a-B23Cu58Si19 by ML-DFT-r2SCAN (remark: a learned potential made the glass) => mean bond length 2.42 Å
a-Mg0.84Ge0.12Si0.04O1.16 by ML-r2SCAN+rVV10 (remark: a learned potential made the glass) => mean bond length 1.99 Å
a-SiBAlOxNy (Si:B:Al = 56:23:21, O:N = 68:32) by ML-r2SCAN+rVV10 (remark: a learned potential made the glass) => mean bond length 1.65 Å
a-Hf0.52Al0.23Ti0.15La0.1O1.835 by ML-r2SCAN+rVV10 (remark: a learned potential made the glass) => mean bond length 2.08 Å
a-Ga26Se50Sr24 by ML-r2SCAN+rVV10 (remark: a learned potential made the glass) => mean bond length 2.64 Å
a-YZrOxNy (Y:Zr = 84:16, O:N = 94:6) by ML-r2SCAN+rVV10 (remark: a learned potential made the glass) => mean bond length 2.26 Å
amorphous Ge79C11N5B5 at 2.429 g/cm³ by ML-r2SCAN+rVV10 (remark: a learned potential made the glass) => mean bond length 2.26 Å
a-Nb0.71Ti0.29O2.355 by ML-r2SCAN+rVV10 (remark: a learned potential made the glass) => mean bond length 1.95 Å
a-C24N44Y32 (density 2.477 g/cm³) by ML-r2SCAN+rVV10 (remark: a learned potential made the glass) => mean bond length 2.09 Å
amorphous Si41B32Zr27 oxynitride with 28% N by ML-r2SCAN+rVV10 (remark: a learned potential made the glass) => mean bond length 1.78 Å
a-Al11C85H4 (density 2.680 g/cm³) by ML-r2SCAN+rVV10 (remark: a learned potential made the glass) => mean bond length 1.57 Å
amorphous Ca70Ta17Ti13 oxide by ML-r2SCAN+rVV10 (remark: a learned potential made the glass) => mean bond length 2.29 Å